Surrogate-model predictions for known or invented materials (not calculations):

ML-r²SCAN on a learned potential's paths predicts that C migration by the interstitial mechanism in Hf3Ti2Fe15C5 [Imma] (path: the easiest) has a migration barrier of 1.45 eV. ML-DFT (r2SCAN) predicts that LaNiF [Cmcm] has a rigidity modulus of 28.0 GPa. ML-DFT (r2SCAN) predicts that the (001) surface of Cu4Ag3S [Cmcm] has a work function φ of 4.53 eV. ML-r²SCAN+rVV10 predicts that I4/mcm Mo5Si3(110) on P-3m1 AgScSe2(10-10) (remark: this method failed a lab check) has a work of separation W_sep of 2.01 J/m². ML-r²SCAN+rVV10 predicts that LiSb5S8 [Pc] has a formation energy of -0.42 eV per atom. ML-r²SCAN+rVV10 predicts that Bi and Ca on each other's sites in CaAg2Bi4 [Cmcm] (charge: 0) has a total energy change on exchanging the positions of two nearby atoms of 0.83 eV. ML-DFT (r2SCAN) predicts that the (100) surface of KCo4P3 [P4/mmm] has a surface energy γ of 1.18 J/m². ML-DFT (r2SCAN) predicts that a crystalline TiZrN2 electrode on a-Al2O3 (remark: a learned potential made the glass; this method failed a lab check) has an effective metal work function of 3.21 eV. ML-DFT-PBEsol predicts that W5Se4 [I4/m] has a room-temperature resistivity of 60 micro-ohm cm. ML-r²SCAN with HSE06 band edges predicts that an oxygen dopant on a sulfur site (O_S) in Rb4P2S7 [C2/c] (under the most favorable growth conditions for the defect) (remark: further charges may be stable) has an energy of defect formation with the Fermi level at the gap centre of 0.29 eV. ML-DFT (r2SCAN) gives amorphous Ga0.7Ti0.16B0.04P0.1 (remark: a learned potential made the glass) a formation energy relative to the pure elements of -0.11 eV per atom. ML-r²SCAN+rVV10 with HSE06 band edges predicts that tetragonal BaSrTi2O6 (100) [perovskite (110)] with a monoclinic Ta2Te3 (20-1) overlayer (remark: this method failed a lab check) has a φBn of 1.03 eV.